* C2Sc3Zn2Zr (space group P3m1, #156): ML-r²SCAN modulus of rigidity 47.6 GPa
* BaNS4V3 (space group P21, #4): ML-r²SCAN (remark: without LO-TO splitting) highest-frequency Γ mode without LO–TO splitting 684 cm⁻¹
* LiORb (space group P4/nmm, #129): ML-r²SCAN ε∞ (r2SCAN) 3.10
* SnTe3 (space group C2/m): ML-r2SCAN+rVV10 modulus of rigidity 12.9 GPa